Estimated by a model fitted to DFT

[ML-estimated r2SCAN+rVV10] Sn (100)/orthorhombic perovskite-structured YAlO₃ (001) (remark: this method failed a lab check: a work of adhesion's change between two substrates): work of separation = 0.6 J/m²